Please note that all values here are machine-learned estimates of the indicated method's results, not actual calculations or measurements. Some random noise has been added.

For an overlayer of Ag(111) on C49-type TiSi2(001) with a sheet density of 8.4e14 P atoms per cm² at the buried interface (remark: this method has passed no lab check, and failed one on pairs that react), the relaxed work of separation at the estimated r²SCAN+rVV10 level of theory is 1.28 J m-2.
The minimum segregation energy (interface minus semiconductor interior, at the most favourable site) for Mg on a host lattice site at the plane of contact between TiIr3 and Si(001) (remark: an idealized interface), according to estimated r²SCAN, is -3.38 eV.
Method: estimated HSE; property: capture energy (drop in energy on adding one neutral interstitial to the neutral cluster); structure: one Mo atom in an interstitial position bound to a vacancy whose nearest neighbours include three N in Si-I; value: 1.3 eV.
The value we adopt for the estimated r²SCAN+rVV10 film-substrate work of separation (including relaxation, with the impurity remaining on the surface where it is more stable) of the Bi(0001)/NiSi(111) stack with 12.3 B atoms per square nanometre between the layers (remark: this method has passed no lab check, and failed one on pairs that react) is 1.0 J m-2.
For an interface between Sr5Ge3 and Si(110) containing one B atom in place of a host Si atom (remark: an idealized interface), estimated r²SCAN gives the segregation energy per atom (most stable interface position minus a position inside the semiconductor) as -0.9 eV.
If you need the work of separation (relaxed, with the impurity staying on whichever surface gives the lower energy) for Sr-ended SrVO3(001) coated with W(110), with 8.0 atoms/nm² of F at the boundary (remark: not checked against measurements), estimated r²SCAN gives 1.2 J m-2.
For the binding energy (positive if they attract) (between neutral defects) for Nb on Sn's site next to Sb on O's site in rutile SnO2 (P42/mnm), the estimated HSE value is 0.26 eV.
What does estimated HSE give for the pair binding energy (neutral defects, isolated defects minus complex) of a Zr–C defect pair (Zr_Si–C_i) in silicon (Si)? 2.43 eV.
Estimated pair binding energy (positive if bound) for neutral defects for As_S–Mnᵢ in 2H-tungsten disulfide (P6₃/mmc, no. 194) (estimated HSE): 1.8 eV.
The estimated HSE value of the binding energy (positive if they attract) (between neutral defects) for a defect pair of Ru at the Hf position and Te at the O position in hafnon (HfSiO₄) is 3.23 eV.
For the Gd (hcp)/SiGe(001) interface with Bi occupying one Si site (remark: an idealized interface), estimated r²SCAN gives the segregation energy as -2.7 eV.
Estimated HSE predicts the binding energy (positive if they attract) (between neutral defects) for Fe on Sn's site next to interstitial Hf in alpha-SnO (P4/nmm) to be 0.63 eV.
With the estimated HSE functional, the binding energy for neutral pair from neutral constituents (positive if bound) for substitutional W adjacent to a Mo interstitial (W_Ge–Mo_i) in Ge works out to 2.35 eV.
Q: What is the estimated HSE binding energy (neutral defects, energy cost of separating the pair) for a Te–P defect pair (Te_O–P_O) in alpha-quartz O2Si? A: 0.63 eV.
